Learned estimates of DFT results for known or invented materials:

amorphous As59Te41 was studied in ML-r²SCAN with HSE06's shift (remark: a learned potential made the glass; this method failed a lab check), where its predicted Tauc optical gap equals 0.7 eV.

Within ML-r²SCAN with HSE06's shift, Si29.7Y7O50.7N12.7 glass (remark: a learned potential made the glass; this method failed a lab check) is found to have a predicted Tauc optical gap of 5.4 eV.

Within ML-r²SCAN with HSE06's shift, Si21.2Hf7.9Al5.1O65.8 glass (remark: a learned potential made the glass; this method failed a lab check) is found to have a predicted Tauc optical gap of 6.2 eV.

amorphous Si80Sc20 oxide was studied in ML-r²SCAN with HSE06's shift (remark: a learned potential made the glass; this method failed a lab check), where its predicted Tauc optical gap equals 6.3 eV.

Hf29.8Nb2.32Al0.99O66.89 glass was studied in ML-r²SCAN with HSE06's shift (remark: a learned potential made the glass; this method failed a lab check), where its predicted Tauc optical gap equals 4.6 eV.

Zr27.3Ti6O66.7 glass was studied in ML-r²SCAN with HSE06's shift (remark: a learned potential made the glass; this method failed a lab check), where its predicted Tauc optical gap equals 4.4 eV.

amorphous W81Hf19 oxynitride with 12% N was studied in ML-r²SCAN with HSE06's shift (remark: a learned potential made the glass; this method failed a lab check), where its predicted Tauc optical gap equals 3.7 eV.

Within ML-r²SCAN with HSE06's shift, amorphous Ga79Bi14Al7 oxide (remark: a learned potential made the glass; this method failed a lab check) is found to have a predicted Tauc optical gap of 3.8 eV.

Within ML-r²SCAN with HSE06's shift, La19Ti8.8Ta7.4O64.7 glass (remark: a learned potential made the glass; this method failed a lab check) is found to have a predicted Tauc optical gap of 4.7 eV.

Within ML-r²SCAN with HSE06's shift, Si20.6Ti7.9Al5.8O65.7 glass (remark: a learned potential made the glass; this method failed a lab check) is found to have a predicted Tauc optical gap of 4.6 eV.

Within ML-r²SCAN with HSE06's shift, Ti26.3Si7O66.7 glass (remark: a learned potential made the glass; this method failed a lab check) is found to have a predicted Tauc optical gap of 4.2 eV.

Within ML-r²SCAN with HSE06's shift, amorphous Ni68Ta18Sc14 oxide (remark: a learned potential made the glass; this method failed a lab check) is found to have a predicted Tauc optical gap of 4.4 eV.

molybdenum-germanium-tellurium-sulfur glass (14 at.% Mo, 6 at.% Ge, 40 at.% Te and 40 at.% S) was studied in ML-r²SCAN with HSE06's shift (remark: a learned potential made the glass; this method failed a lab check), where its predicted Tauc optical gap equals 0.9 eV.

amorphous Y34Hf29Al24La13 oxide was studied in ML-r²SCAN with HSE06's shift (remark: a learned potential made the glass; this method failed a lab check), where its predicted Tauc optical gap equals 5.6 eV.

Al18.3Ta10.1B7.6O64 glass was studied in ML-r²SCAN with HSE06's shift (remark: a learned potential made the glass; this method failed a lab check), where its predicted Tauc optical gap equals 5.0 eV.

Within ML-r²SCAN with HSE06's shift, B24.3Ba11.9La5.9Si3.7O33.6N20.6 glass (remark: a learned potential made the glass; this method failed a lab check) is found to have a predicted Tauc optical gap of 4.2 eV.

Within ML-r²SCAN with HSE06's shift, P23.5Ti5.9O70.6 glass (remark: a learned potential made the glass; this method failed a lab check) is found to have a predicted Tauc optical gap of 4.2 eV.

Within ML-r²SCAN with HSE06's shift, germanium-tellurium-sulfur glass (41 at.% Ge, 33 at.% Te and 26 at.% S) (remark: a learned potential made the glass; this method failed a lab check) is found to have a predicted Tauc optical gap of 0.7 eV.

Within ML-r²SCAN with HSE06's shift, gallium-antimony-selenium glass (85 at.% Ga, 5 at.% Sb and 10 at.% Se) (remark: a learned potential made the glass; this method failed a lab check) is found to have a predicted Tauc optical gap of 0.8 eV.

germanium-tellurium-selenium glass (21 at.% Ge, 41 at.% Te and 38 at.% Se) was studied in ML-r²SCAN with HSE06's shift (remark: a learned potential made the glass; this method failed a lab check), where its predicted Tauc optical gap equals 1.0 eV.

Bi23.9Sc18.8O44.2N13.2 glass was studied in ML-r²SCAN with HSE06's shift (remark: a learned potential made the glass; this method failed a lab check), where its predicted Tauc optical gap equals 2.7 eV.

Sn21.7Ta7.1Zn5.1O66.2 glass was studied in ML-r²SCAN with HSE06's shift (remark: a learned potential made the glass; this method failed a lab check), where its predicted Tauc optical gap equals 3.1 eV.

Within ML-r²SCAN with HSE06's shift, Si24.2Al6.3B5.8Sr5.4O30.9N27.4 glass (remark: a learned potential made the glass; this method failed a lab check) is found to have a predicted Tauc optical gap of 5.0 eV.

amorphous Si15Se36Al49 was studied in ML-r²SCAN with HSE06's shift (remark: a learned potential made the glass; this method failed a lab check), where its predicted Tauc optical gap equals 2.1 eV.